Crystal, Space group, Case, Theory, Remark, Result
Si0.75Ge0.25/GaAs0.0625P0.9375 on Ge(001), -, -, ML-HSE06 + SOC, this method failed a lab check, valence-band edge of Si0.75Ge0.25 above that of GaAs0.0625P0.9375 0.26 eV
monoclinic Zn2Ga2S5, C2, O atom occupying a S lattice site, "an ML model of the study of a defect (r2SCAN, against HSE06's band edges)", further charges may be stable, "energy of formation of the defect with the Fermi energy at the gap centre, in the growth limit that favours it 0.58 eV"
monoclinic Cs3TlU2Se6, C2/m, -, ML-r2SCAN+rVV10, -, electron effective mass m* 8.4 m_e
trigonal Na2HfBr6, P-31m, temperature: 300, ML-r2SCAN+rVV10, -, "isotopically pure average lattice thermal conductivity at 300 K (r2SCAN, BTE) 0.70 W/m-K"